# Surrogate-model predictions for possibly hypothetical materials

orthorhombic Ni2Si(001)/cubic CdS(110) interface by ML-r2SCAN+rVV10 => shortest distance across 2.2 Å